A fitted model's guesses for possibly hypothetical materials.

- Cmmm Ta$_5$B$_6$(010)/Pnnm PtO$_2$(100) contact: ML-r2SCAN+rVV10 with HSE06 band edges (remark: this method failed a lab check) p-type barrier height 1.12 eV
- Ni1 Si1 Zr1 [P2$_1$/m]: ML-DFT (r2SCAN) Curie–Weiss temperature 61 K